ML estimates for possibly hypothetical materials (not calculations):

| crystal | symmetry | case | functional | remark | result |
|---|---|---|---|---|---|
| orthorhombic NiYON | Pca2_1 | (100) face, from the bulk band edges | ML-r²SCAN | - | E_vac − E_VBM 4.10 eV |
| P6/mmm ScB2(11-20) on I4/mmm Ba2SnO4(001) | - | - | ML-r2SCAN+rVV10 with HSE06 band edges | this method failed a lab check | barrier height Φ_Bn 0.45 eV |